Neural-network predictions for real and hypothetical materials

ML-r²SCAN+rVV10 run on CuAu(101)–Zr-terminated zirconium diboride (0001) interface (remark: this method failed a lab check) finished: separation work = 4.05 J/m²
ML-r²SCAN+rVV10 run on cobalt(0001)–Sn-terminated zirconium tin carbide (0001) interface (remark: this method failed a lab check) finished: separation work = 3.08 J/m²
ML-r²SCAN+rVV10 run on cobalt(0001)–Sc-terminated scandium diboride (0001) interface (remark: this method failed a lab check) finished: separation work = 4.07 J/m²
ML-r²SCAN+rVV10 run on palladium(111)–boron oxide (01−11) interface (remark: this method failed a lab check) finished: separation work = 0.49 J/m²
ML-r²SCAN+rVV10 run on lead(111)–yttrium orthovanadate (100) interface (remark: this method failed a lab check) finished: separation work = 0.40 J/m²
ML-r²SCAN+rVV10 run on CuAu(101)–polar orthorhombic hafnia-structured hafnium oxide (110) interface (remark: this method failed a lab check) finished: separation work = 1.24 J/m²
ML-r²SCAN+rVV10 run on rhodium(111)–TaN-terminated ditantalum nitride (−12−11) interface (remark: this method failed a lab check) finished: separation work = 5.09 J/m²
ML-r²SCAN+rVV10 run on In(101) on SnO2(100) (rutile structure) (remark: this method failed a lab check) finished: separation work = 0.90 J/m²
ML-r²SCAN+rVV10 run on lithium(110)–gallium nitride (11−20) interface (remark: this method failed a lab check) finished: separation work = 1.82 J/m²
ML-r²SCAN+rVV10 run on Na(110) on SiO2(101) (α-cristobalite structure) (remark: this method failed a lab check) finished: separation work = 0.20 J/m²
ML-r²SCAN+rVV10 run on Ce(001) on La2SiO5(100) (X1 oxyorthosilicate structure) (remark: this method failed a lab check) finished: separation work = 1.32 J/m²
ML-r²SCAN+rVV10 run on CuZn(110) on BaO(001) (rock salt structure) (remark: this method failed a lab check) finished: separation work = 0.79 J/m²
ML-r²SCAN+rVV10 run on Na(110) on Sr-ended SrZrO3(010) (orthorhombic perovskite structure) (remark: this method failed a lab check) finished: separation work = 0.50 J/m²
ML-r²SCAN+rVV10 run on CuZn(110) on C(0001) (graphite structure) (remark: this method failed a lab check) finished: separation work = 0.38 J/m²
ML-r²SCAN+rVV10 run on AgMg(110)–sodium fluoride (001) interface (remark: this method failed a lab check) finished: separation work = 0.37 J/m²
ML-r²SCAN+rVV10 run on nickel monoaluminide (110)–C54-structured titanium disilicide (010) interface (remark: this method failed a lab check) finished: separation work = 2.87 J/m²
ML-r²SCAN+rVV10 run on Pt3Sn(111)–osmium diboride (110) interface (remark: this method failed a lab check) finished: separation work = 3.31 J/m²
ML-r²SCAN+rVV10 run on nickel(111)–nickel germanide (011) interface (remark: this method failed a lab check) finished: separation work = 3.01 J/m²
ML-r²SCAN+rVV10 run on scandium trialuminide (111)–N-terminated ditantalum nitride (0001) interface (remark: this method failed a lab check) finished: separation work = 2.60 J/m²
ML-r²SCAN+rVV10 run on lead(111)–lanthanum gallate (120) interface (remark: this method failed a lab check) finished: separation work = 0.51 J/m²
ML-r²SCAN+rVV10 run on potassium(110)–sodium fluoride (001) interface (remark: this method failed a lab check) finished: separation work = 0.19 J/m²
ML-r²SCAN+rVV10 run on CuAu(101)–dimolybdenum carbide (111) interface (remark: this method failed a lab check) finished: separation work = 2.90 J/m²
ML-r²SCAN+rVV10 run on molybdenum(110)–O-terminated PdCoO2(0001) interface (remark: this method failed a lab check) finished: separation work = 4.39 J/m²
ML-r²SCAN+rVV10 run on Sn(100) on In2O3(0001) (corundum structure) (remark: this method failed a lab check) finished: separation work = 1.02 J/m²